Machine-learning estimates, not calculations

| Compound | Symmetry | Case | Method | Remark | Result |
|---|---|---|---|---|---|
| GaP | F-43m | Si migration by the interstitial mechanism, zinc-blende, charge +2 | ML-predicted DFT-HSE06 | - | migration barrier 1.25 eV |
| 2H-tungsten(IV) selenide | - | (Nb_W–Feᵢ) defect complex | surrogate DFT-HSE06 | - | pair binding energy (neutral defects, positive if bound) 1.78 eV |
| h-boron nitride | - | (Ga_B–N_B) defect complex | estimated DFT-HSE06 | shallow levels aren't counted | transition level ε(1−/2−) measured from the VBM 4.94 eV |
| W | Im-3m | Sc migration by the vacancy mechanism, bcc, on W's site, paired with a vacancy of W | ML-DFT-r2SCAN | - | migration barrier 1.94 eV |
| low quartz (silicon(IV) oxide) | - | (Br_O–Cuᵢ) defect complex | ML-DFT-HSE06 | - | pair binding energy (Br_O′ + Cuᵢ′ -> (Br_O–Cuᵢ)′′, positive if bound) 0.02 eV |
| monoclinic hafnium(IV) oxide | - | (Be_Hf–S_O) defect complex | surrogate DFT-HSE06 | shallow levels aren't counted | transition level ε(6+/4+) measured from the VBM 0.66 eV |
| cubic cadmium(II) telluride | - | (Be_Cd–Beᵢ) defect complex | estimated DFT-HSE06 | - | pair binding energy (Be_Cd× + Beᵢ× -> (Be_Cd–Beᵢ)×, positive if bound) 0.39 eV |
| bixbyite In2O3 | Ia-3 | Mo on In's site next to W on In's site | ML-estimated DFT-HSE06 | - | pair binding energy (neutral defects, positive if bound) -0.29 eV |
| orthorhombic yttrium(III) fluoride | #62 | vacancy-mediated Te diffusion on the F sublattice, q=+2 | ML-estimated DFT-r2SCAN | - | migration barrier 1.69 eV |
| bcc elemental tantalum | #229 | vacancy-mediated P diffusion on the Ta sublattice | ML-predicted DFT-r2SCAN | - | migration barrier 1.16 eV |
| β-gallium sesquioxide | - | (La_Ga–Va_O) defect complex | ML-DFT-HSE06 | shallow levels aren't counted | transition level ε(2+/0) measured from the VBM 3.02 eV |
| monoclinic zirconium(IV) oxide | #14 | (Si_Zr–Clᵢ) defect complex | ML-predicted DFT-HSE06 | - | pair binding energy (Fermi level at the host's own trapped hole's level, positive if bound) 0.82 eV |
| rhombohedral lanthanum aluminium oxide | - | (C_O–Sr_Al) defect complex | ML-DFT-HSE06 | - | pair binding energy (Fermi level at the conduction band minimum, positive if bound) -0.58 eV |
| zircon-type hafnium(IV) silicate | #141 | Niᵢ migration, q=+1 | ML-predicted DFT-r2SCAN | - | migration barrier 0.45 eV |
| bixbyite scandium sesquioxide | #206 | Wᵢ migration, q=+4 | ML-DFT-r2SCAN | - | migration barrier 2.37 eV |
| Si2N2O | Cmc21 | Na on Si's site next to interstitial Cr | ML-estimated DFT-HSE06 | shallow levels aren't counted | transition level ε(1−/2−) measured from the VBM 3.04 eV |
| β-Si3N4 | P63/m | Ag on Si's site next to interstitial O | ML-predicted DFT-HSE06 | - | pair binding energy (Ag_Si′′ + Oᵢ′′ -> (Ag_Si–Oᵢ)′′′′, positive if bound) -0.85 eV |
| Y2O3 | Ia-3 | Cd migration by the vacancy mechanism, bixbyite, on Y's site, paired with a vacancy of Y, charge -3 | ML-predicted DFT-r2SCAN | - | migration barrier 2.44 eV |
| corundum (aluminum(III) oxide) | - | (K_Al–Crᵢ) defect complex | surrogate DFT-HSE06 | - | pair binding energy (Fermi level in the middle of the gap, positive if bound) 1.87 eV |
| zinc-blende ZnS | #216 | Sbᵢ migration, q=-1 | surrogate DFT-r2SCAN | - | migration barrier 0.75 eV |
| CuAu-type InGaAs₂ | - | (Ca_Ga–Gaᵢ) defect complex, ordered alloy | ML-DFT-HSE06 | - | pair binding energy (neutral defects, positive if bound) 1.24 eV |
| HfZrO4 | Pc | Ar migration by the interstitial mechanism, ordered ferroelectric, charge 0 | estimated DFT-r2SCAN | - | migration barrier 1.44 eV |
| zinc-blende GaAs | F-43m | In on Ga's site next to interstitial Cl | ML-predicted DFT-HSE06 | - | pair binding energy (In_Ga× + Clᵢ• -> (In_Ga–Clᵢ)•, positive if bound) 0.08 eV |
| InGaZnO4 | P2/m | Ba on Ga's site next to Na on Ga's site, an ordered alloy | estimated DFT-HSE06 | shallow levels aren't counted | transition level ε(1+/0) measured from the VBM 0.91 eV |
| tetragonal germanium(IV) oxide | - | (Cu_Ge–Ni_Ge) defect complex | surrogate DFT-HSE06 | shallow levels aren't counted | acceptor ionization energy (0/1−) 0.88 eV |
| fluorite calcium difluoride | - | (Mo_Ca–Y_Ca) defect complex | ML-DFT-HSE06 | - | pair binding energy (Mo_Ca′ + Y_Ca× -> (Mo_Ca–Y_Ca)′, positive if bound) 1.06 eV |
| wurtzite ZnO | P63mc | Ba on Zn's site next to Li on Zn's site | ML-DFT-HSE06 | - | pair binding energy (Ba_Zn× + Li_Zn′ -> (Ba_Zn–Li_Zn)′, positive if bound) 0.19 eV |
| wurtzite gallium mononitride | #186 | (As_N–Crᵢ) defect complex | surrogate DFT-HSE06 | - | pair binding energy (As_N× + Crᵢ• -> (As_N–Crᵢ)•, positive if bound) 0.34 eV |
| anatase titanium(IV) oxide | #141 | Ruᵢ migration, q=0 | ML-estimated DFT-r2SCAN | - | migration barrier 1.4 eV |
| ZrSiO4 | I41/amd | Na on Si's site next to P on O's site | surrogate DFT-HSE06 | shallow levels aren't counted | transition level ε(0/2−) measured from the VBM 3.59 eV |
| 4H-carborundum | - | (As_C–Nᵢ) defect complex | ML-DFT-HSE06 | - | pair binding energy (Fermi level at the conduction band minimum, positive if bound) 0.38 eV |
| carbon | #227 | (F_C–Si_C) defect complex | surrogate DFT-HSE06 | shallow levels aren't counted | transition level ε(1−/2−) measured from the VBM 4.39 eV |